Surrogate-model predictions for materials that may not exist (not calculations):

ML-DFT (r2SCAN) gives SnSc4P (P4/mmm) a minimum unscreened ħω_p over polarizations of 1.94 eV.